formula; symmetry; system; functional; vacuum work function [eV]
YZrTe; P4/nmm, No. 129; (001) surface plane; ML-DFT (r2SCAN); 2.54
Rb6ScS4; P63mc, No. 186; (10-12) surface plane; ML-r2SCAN+rVV10; 1.88